Estimates, from a fitted model

ML-estimated κ_L [W/(m K)]
Ba0.995SeV0.005, 5.6
GdCo0.91Ir0.09Sb, 2.49
Bi2Te0.9Se0.1I, 0.56
GeBi3AsO7, 0.83
V2FeTe, 12.6
CaFe1.37Rh0.63Si2, 6.9
Ce0.91Fe3.8Ru0.2Sb11.97, 1.47
Bi4Al5Sc9O4, 4.59